{"formula": "V in Co at 750 K", "xc": "ML-r2SCAN", "Gibbs free energy of grain boundary segregation [eV]": -0.18}
{"formula": "Ga in Cu at 550 K", "xc": "ML-r2SCAN", "Gibbs free energy of grain boundary segregation [eV]": -0.23}
{"formula": "solid solution of cadmium in cobalt at a temperature of 500 K", "xc": "ML-r2SCAN", "Gibbs free energy of grain boundary segregation [eV]": -0.68}
{"formula": "solid solution of iridium in gold at a temperature of 650 K", "xc": "ML-r2SCAN", "Gibbs free energy of grain boundary segregation [eV]": -0.06}
{"formula": "solid solution of iodine in copper at a temperature of 850 K", "xc": "ML-r2SCAN", "Gibbs free energy of grain boundary segregation [eV]": -1.26}
{"formula": "solid solution of beryllium in tantalum at a temperature of 600 K", "xc": "ML-r2SCAN", "Gibbs free energy of grain boundary segregation [eV]": -1.79}
{"formula": "solid solution of hafnium in tungsten at a temperature of 500 K", "xc": "ML-r2SCAN", "Gibbs free energy of grain boundary segregation [eV]": -0.67}
{"formula": "Ga in Al at 400 K", "xc": "ML-r2SCAN", "Gibbs free energy of grain boundary segregation [eV]": -0.24}
{"formula": "solid solution of niobium in molybdenum at a temperature of 600 K", "xc": "ML-r2SCAN", "Gibbs free energy of grain boundary segregation [eV]": -0.13}
{"formula": "Br in Ag at 400 K", "xc": "ML-r2SCAN", "Gibbs free energy of grain boundary segregation [eV]": -0.60}
{"formula": "solid solution of platinum in aluminum at a temperature of 850 K", "xc": "ML-r2SCAN", "Gibbs free energy of grain boundary segregation [eV]": -0.55}
{"formula": "solid solution of rhodium in platinum at a temperature of 800 K", "xc": "ML-r2SCAN", "Gibbs free energy of grain boundary segregation [eV]": 0.07}
{"formula": "Hf in Ni at 750 K", "xc": "ML-r2SCAN", "Gibbs free energy of grain boundary segregation [eV]": -0.88}
{"formula": "solid solution of fluorine in tantalum at a temperature of 600 K", "xc": "ML-r2SCAN", "Gibbs free energy of grain boundary segregation [eV]": -1.43}
{"formula": "Mo in Ru at 650 K", "xc": "ML-r2SCAN", "Gibbs free energy of grain boundary segregation [eV]": -0.15}
{"formula": "solid solution of hafnium in aluminum at a temperature of 700 K", "xc": "ML-r2SCAN", "Gibbs free energy of grain boundary segregation [eV]": -0.33}
{"formula": "H in Mo at 500 K", "xc": "ML-r2SCAN", "Gibbs free energy of grain boundary segregation [eV]": -0.89}
{"formula": "La solute in hcp Co at 750 K", "xc": "ML-r2SCAN", "Gibbs free energy of grain boundary segregation [eV]": -1.80}
{"formula": "solid solution of iridium in gold at a temperature of 550 K", "xc": "ML-r2SCAN", "Gibbs free energy of grain boundary segregation [eV]": -0.06}
{"formula": "La in Al at 650 K", "xc": "ML-r2SCAN", "Gibbs free energy of grain boundary segregation [eV]": -1.80}
{"formula": "P in Al at 900 K", "xc": "ML-r2SCAN", "Gibbs free energy of grain boundary segregation [eV]": -0.56}
{"formula": "Te solute in hcp Co at 450 K", "xc": "ML-r2SCAN", "Gibbs free energy of grain boundary segregation [eV]": -0.79}
{"formula": "solid solution of phosphorus in ruthenium at a temperature of 900 K", "xc": "ML-r2SCAN", "Gibbs free energy of grain boundary segregation [eV]": -1.38}
{"formula": "solid solution of potassium in rhodium at a temperature of 650 K", "xc": "ML-r2SCAN", "Gibbs free energy of grain boundary segregation [eV]": -1.72}
{"formula": "N in Ru at 500 K", "xc": "ML-r2SCAN", "Gibbs free energy of grain boundary segregation [eV]": -1.17}
{"formula": "Cu in Ti at 600 K", "xc": "ML-r2SCAN", "Gibbs free energy of grain boundary segregation [eV]": -0.40}
{"formula": "solid solution of calcium in nickel at a temperature of 850 K", "xc": "ML-r2SCAN", "Gibbs free energy of grain boundary segregation [eV]": -1.59}
{"formula": "solid solution of scandium in copper at a temperature of 800 K", "xc": "ML-r2SCAN", "Gibbs free energy of grain boundary segregation [eV]": -0.79}
{"formula": "Os in Pt at 600 K", "xc": "ML-r2SCAN", "Gibbs free energy of grain boundary segregation [eV]": 0.01}
{"formula": "solid solution of hydrogen in nickel at a temperature of 800 K", "xc": "ML-r2SCAN", "Gibbs free energy of grain boundary segregation [eV]": -0.27}
{"formula": "solid solution of nickel in rhodium at a temperature of 500 K", "xc": "ML-r2SCAN", "Gibbs free energy of grain boundary segregation [eV]": -0.20}
{"formula": "Y in Pt at 600 K", "xc": "ML-r2SCAN", "Gibbs free energy of grain boundary segregation [eV]": -0.72}